Properties predicted by machine learning for known or invented materials:

With ML-HSE, we obtain for Na₂(AlH₄)F (space group I4₁/a, No. 88) an estimated band gap of 5.66 eV.

Calculations on Ba₄Sr₂Sc₄CoAs₁₁ (space group P1̄, No. 2) with ML-HSE yield an estimated band gap of 0.21 eV.

Calculations on Li₂Y₃AsS₄ (space group R3̄m, No. 166) with ML-HSE yield an estimated band gap of 1.10 eV.

Calculations on K₂Sb₄O₁₁ (space group Imm2, No. 44) with ML-HSE yield an estimated band gap of 3.52 eV.

With ML-GW (G0W0@r²SCAN), we obtain for ZnMn₃TeO₁₀ (space group P4₂nm, No. 102) an estimated band gap of 1.49 eV.

Calculations on YTe₂O₃Na₄ (space group Pmn2₁, No. 31) with ML-HSE06+D3 yield an estimated band gap of 0.06 eV.

Calculations on ZrGe₂O₆ (space group P3̄1m, No. 162) with ML-HSE yield an estimated band gap of 5.41 eV.

Calculations on Ba₂LuIrO₆ (space group Fm3̄m, No. 225) with ML-HSE yield an estimated band gap of 0.69 eV.

Calculations on Mg₂ZnIn₆Se₁₂ (space group P6₃mc, No. 186) with ML-G0W0 with spin-orbit coupling yield an estimated band gap of 1.15 eV.

With ML-PBE0, we obtain for K₄Nb₂O₇ (space group C2/m, No. 12) an estimated band gap of 6.21 eV.

With ML-HSE, we obtain for AuGaTeS (space group Cc, No. 9) an estimated band gap of 1.80 eV.

Calculations on SrCaTeSe (space group R3m) with ML-HSE yield an estimated band gap of 2.34 eV.